Neural-network predictions for known or invented materials (not first-principles results).

| compound | space group | system | theory | remark | result |
|---|---|---|---|---|---|
| CsYThCo$_2$Cl$_{12}$ | P$\bar{3}$ | - | ML-r2SCAN+U+rVV10 shifted to the HSE06 gap | - | refractive index at long wavelengths 1.75 |
| weberite-type Y$_3$TaO$_7$ | C222$_1$ | Ta self-interstitial | ML-r2SCAN with HSE06 band edges | further charges may be stable | transition level below conduction band (+1/0) 1.26 eV |
| Sr$_2$Pd$_{12}$Ag$_5$ | R$\bar{3}$m | - | ML-r2SCAN | - | cohesive energy 3.76 eV/atom |
| Zn$_2$Al$_4$Y | C2/m | - | ML-r2SCAN | - | absorption of a small sphere in water (400 to 700 nm) 8.18 μm²/μm³ |